Crystal & Space group & Method & Remark & Predicted energy band gap [eV] \\
\hline
LiNdPdS$_3$ & #12 & ML-GW (G0W0 from r2SCAN) & 4f levels left out & 1.36 \\
Ag$_2$ZnS$_2$ & #14 & ML-G0W0 with spin-orbit coupling & - & 1.51 \\
Sr$_2$PtO$_4$ & #142 & ML-HSE & - & 1.71 \\
Nd$_{10}$(SbO$_4$)$_6$(O$_2$) & #1 & ML-HSE & 4f levels left out & 3.25 \\
Y4InN3 & Cmcm & ML-HSE & - & 0.00 \\
Cs2RbLaCl6 & Fm-3m & ML-HSE & - & 6.57 \\
Mo$_8$H$_{22}$Br$_6$O$_2$Sn$_2$ & #15 & ML-HSE & - & 2.98 \\
Ba$_3$Ca$_2$In$_5$Ag$_3$Bi$_8$ & #119 & ML-HSE & - & 0.00 \\